Rough figures, taken from calculations and perturbed at random

A complex of Lu at a site normally held by Hf and substitutional Y on the Hf site at nearest-neighbour separation in monoclinic HfO2 (space group P21/c) was studied in approximate HSE06 (remark: the host may rearrange around Lu_Hf–Y_Hf(+2); the host may rearrange around Lu_Hf–Y_Hf(+1)), where its transition level for +2/+1 relative to the VBM equals 0.56 eV.